Machine-learning estimates for real and hypothetical materials:

Crystal & Space group & Case & Method & Remark & Result \\
\hline
KI (110) on a BaGeF6 (11-20) substrate & - & - & ML-r2SCAN+rVV10 & this method failed a lab check & work of separation 0.29 J/m² \\
amorphous Bi0.7Nb0.3O1.8 on top of InGaAs2 & - & - & ML-r2SCAN with hybrid band edges & a learned potential made the glass; this method failed a lab check & electron barrier 1.42 eV \\
NiO3SrZn & C2/m & - & ML-r2SCAN+U & - & mean electron effective mass 0.75 m_e \\
Ra2MnNbO6 & I4/mmm & - & ML-r2SCAN+U & - & hole mass 0.91 m_e \\
Ag2BeGeS4(010) & Pc & - & ML-DFT (r2SCAN) & - & surface energy 0.31 J/m2 \\
CdInLiO3 & Imm2 & - & ML-DFT (r2SCAN) & without LO-TO splitting & highest zone-center phonon frequency 546 cm-1 \\
Ga0.375In0.625As–GaAs heterointerface on a (001) In0.25Ga0.75As substrate & - & - & ML-HSE06 with spin–orbit coupling & this method failed a lab check & electron barrier from the first layer into the second 0.39 eV \\
Ag (111) on a MoB2 (01−12) (rhombohedral MoB2 structure) substrate & - & - & ML-r2SCAN+rVV10 & this method failed a lab check & work of separation 2.41 J/m² \\
PbSe4Sm2 & I-42d & - & ML-hybrid DFT (HSE06) & - & static dielectric constant 44.2 \\
AlF3 & Cmcm & Mg on Al's site, in the growth that favours it most & ML-r2SCAN with HSE06 band edges & further charges may be stable & formation energy with Fermi level in mid gap -0.79 eV \\
LaCa4Au5 & P4/mmm & - & ML-DFT (r2SCAN) & - & bulk modulus 60 GPa \\
amorphous Al45Si27Y15Co13 oxynitride with 30% N & - & - & ML-DFT (r2SCAN) & a learned potential made the glass & static dielectric constant 10.6 \\
Mo2Nb2PdPtRu2 & Pmmm & - & ML-DFT (r2SCAN) & - & formation energy -0.26 eV/atom \\
Sb (0001)/1L SnSe2 contact & - & - & ML-r2SCAN+rVV10 with HSE06 band edges & this method failed a lab check & electron barrier 0.13 eV \\
Cu (111) contact on CoSb3 (110) & - & - & ML-r2SCAN+rVV10 with HSE06 band edges & this method failed a lab check & electron barrier 0.66 eV \\
Al2CdS2Se2 & C2 & - & ML-DFT (r2SCAN) & - & hole mass 1.45 m_e \\
Ti3C2Cl2/1L ZrNCl contact & - & - & ML-r2SCAN+rVV10 with HSE06 band edges & this method failed a lab check & electron barrier 0.25 eV \\
InGaP2 (100) [zincblende (110)] grown on AlAs (110) & - & - & ML-r2SCAN+rVV10 with HSE06 band edges & - & valence offset (film less substrate) 0.22 eV \\
a-In–Ga–Sn–Zn–O (15.4 at.% In, 9.8 at.% Ga, 8.7 at.% Sn, 5.5 at.% Zn and 60.6 at.% O) & - & - & ML-r2SCAN+rVV10 & a learned potential made the glass & density 6.33 g/cm³ \\
BiC2Cd3O7S & P-1 & - & ML-DFT (r2SCAN) & - & mean electron effective mass 1.36 m_e \\
Co (0001) on a TiO2 (100) (rutile structure) substrate & - & - & ML-r2SCAN+rVV10 with HSE06 band edges & - & electron barrier 0.37 eV \\
Cs2I6O18Pt(10-14) & R-3 & from the bulk band edges & ML-hybrid DFT (HSE06) & - & ionization energy 7.26 eV \\
CaZr2O5 & Cc & - & ML-r2SCAN, quasi-harmonic to first order & - & mean linear thermal expansion at 300 K by r2SCAN 7.5 10⁻⁶/K \\
SnV on amorphous HfO2 & - & - & ML-DFT (r2SCAN) & a learned potential made the glass & unrelaxed work of separation 0.70 J/m² \\